Estimated by a model fitted to DFT

[ML-r²SCAN+rVV10] Fm-3m Co2MnSi(110) on Pm-3m KNiF3(100) (remark: this method failed a lab check: work of separation): work of separation = 1.1 J/m²
[ML-r²SCAN+rVV10] hexagonal Zr5Al3C(10-10)/cubic NiMnSb(110) interface: work of separation = 2.8 J/m²
[ML-r²SCAN+rVV10] face-centered cubic Ni(100)/cubic Na2S(110) interface (remark: this method failed a lab check: work of separation): work of separation = 1.4 J/m²
[ML-r²SCAN+rVV10] film of In(101) on W5Si3-type W5Si3(101) (remark: this method has passed no lab check, and failed one on pairs that react): work of separation = 2.3 J/m²
[ML-r²SCAN+rVV10] orthorhombic Nb3B4(001)/thortveitite-type Lu2Si2O7(010) interface (remark: this method failed a lab check: work of separation): work of separation = 1.8 J/m²
[ML-r²SCAN+rVV10] hexagonal TaSi2(0001)/hexagonal Sc5Si3(0001) interface: work of separation = 3.2 J/m²
[ML-r²SCAN+rVV10] Pm-3m NbIr3(111) on P6/mmm SrAg5(0001): work of separation = 3.2 J/m²
[ML-r²SCAN+rVV10] tetragonal TiAlN2(110) [rock salt (100)]/tetragonal Ca4As2O(001) interface (remark: this method failed a lab check: work of separation): work of separation = 0.8 J/m²
[ML-r²SCAN+rVV10] orthorhombic ZrSi(010)/trigonal Sm2O2S(01-11) interface (remark: this method failed a lab check: work of separation): work of separation = 1 J/m²
[ML-r²SCAN+rVV10] cubic Xe(110)/cubic SnF3(110) interface: work of separation = 0.2 J/m²
[ML-r²SCAN+rVV10] NaCl-type GdSb(100)/B1 MgO(100) interface (remark: this method failed a lab check: work of separation): work of separation = 0.7 J/m²
[ML-r²SCAN+rVV10] film of CuPd(110) on orthorhombic perovskite-type CaSnO3(001) (remark: this method failed a lab check: a work of adhesion's change between two substrates): work of separation = 1.5 J/m²
[ML-r²SCAN+rVV10] body-centered cubic K(111)/trigonal BaMg2Sb2(0001) interface (remark: this method failed a lab check: work of separation): work of separation = 0.5 J/m²
[ML-r²SCAN+rVV10] cubic TiRu(100)/hexagonal SrAgP(10-10) interface (remark: this method failed a lab check: work of separation): work of separation = 1.6 J/m²
[ML-r²SCAN+rVV10] tetragonal Y2BiO2(001)/tetragonal Tb2O2Te(101) interface (remark: this method failed a lab check: work of separation): work of separation = 1.5 J/m²
[ML-r²SCAN+rVV10] film of Au(111) on rock salt-type LiF(110) (remark: this method failed a lab check: a work of adhesion's change between two substrates): work of separation = 0.4 J/m²
[ML-r²SCAN+rVV10] P4/mbm Mo3B2(110) on Cmcm TiSi2(021): work of separation = 4.3 J/m²
[ML-r²SCAN+rVV10] hexagonal Zr5Ge3(10-10)/body-centered cubic Li(110) interface: work of separation = 1.9 J/m²
[ML-r²SCAN+rVV10] film of Sr(111) on Ga2O3(010) (β-gallia type) (remark: this method failed a lab check: a work of adhesion's change between two substrates): work of separation = 3 J/m²
[ML-r²SCAN+rVV10] P4/mmm BaNb7O9(001) on Cmcm TaB(010): work of separation = 2.3 J/m²
[ML-r²SCAN+rVV10] cubic TaC(100)/cubic Pd3Sn(100) interface: work of separation = 2.9 J/m²
[ML-r²SCAN+rVV10] body-centered cubic Na(110)/cubic LaSn3(100) interface: work of separation = 1.1 J/m²
[ML-r²SCAN+rVV10] cubic ZrRh3(110)/trigonal Ge2As2Te5(0001) interface (remark: this method failed a lab check: work of separation): work of separation = 2.4 J/m²
[ML-r²SCAN+rVV10] tetragonal CoPt(100)/monoclinic LuNbO4(110) interface (remark: this method failed a lab check: work of separation): work of separation = 1.1 J/m²
[ML-r²SCAN+rVV10] A15 Nb3Au(100)/tetragonal Nb5Te4(110) interface: work of separation = 1.9 J/m²
[ML-r²SCAN+rVV10] orthorhombic BaB2Se6(001)/cubic Rb2Se(110) interface: work of separation = 0.3 J/m²
[ML-r²SCAN+rVV10] Pm-3m LaAlO3(100) on Fm-3m MgS(100): work of separation = 1.1 J/m²
[ML-r²SCAN+rVV10] film of NiAl(110) on MnP-type NiGe(011) (remark: this method has passed no lab check, and failed one on pairs that react): work of separation = 2.6 J/m²
[ML-r²SCAN+rVV10] orthorhombic TiGe2(111)/fcc Cu(110) interface: work of separation = 2.7 J/m²
[ML-r²SCAN+rVV10] 413 MAX phase AlTi4N3(0001)/hexagonal close-packed Os(10-11) interface: work of separation = 6.7 J/m²
[ML-r²SCAN+rVV10] film of CuAu(101) on rutile-type IrO2(101) (remark: this method has passed no lab check, and failed one on pairs that react): work of separation = 1.8 J/m²
[ML-r²SCAN+rVV10] orthorhombic V3B4(110)/rhombohedral Sr2NI(11-20) interface (remark: this method failed a lab check: work of separation): work of separation = 1.5 J/m²